ML-r²SCAN gives Pd2InMg [P4/mmm] an Im ε_inter at ħω = 1 eV of 4.4.